Estimated by a model fitted to DFT

Q: What does surrogate HSE06 give for the S_O–Hf_Si complex in alpha-quartz silica?
A: The binding energy E_b ((Hf_Si-S_O)^{1+} formed from Hf_Si^{0} + S_O^{1+}, positive means attraction) is 0.68 eV.

Q: What does ML-estimated HSE06 give for the Be_i–La_Ga complex in monoclinic gallium oxide?
A: The binding energy E_b ((La_Ga-Be_i)^{2+} formed from La_Ga^{0} + Be_i^{2+}, positive means attraction) is 0.13 eV.